# Learned estimates of DFT results for materials that may not exist (not simulated directly)

With ML-r²SCAN, we obtain for tetragonal Au2CaCl8 in I422, #97 an electron effective mass m* of 1.14 m₀.
With ML-r²SCAN, we obtain for monoclinic SnZn2K5P7 in P2_1/c, #14 an electron effective mass m* of 1.03 m₀.
Calculations on hexagonal WMgN2 in P-6, #174 with ML-r²SCAN yield an electron effective mass m* of 0.64 m₀.
With ML-r²SCAN, we obtain for PrVO4 in I41/a an electron effective mass m* of 3.2 m₀.
With ML-r²SCAN+U, we obtain for MnTiGeO5 in P-1 an electron effective mass m* of 2.35 m₀.
Calculations on BaCaSi8O18 in P2/c with ML-r²SCAN yield an electron effective mass m* of 0.52 m₀.
Calculations on orthorhombic Nb2TaYO6 in Cmcm, #63 with ML-r²SCAN yield an electron effective mass m* of 1.67 m₀.
With ML-r²SCAN, we obtain for CuGeBr5 in P21/c an electron effective mass m* of 0.64 m₀.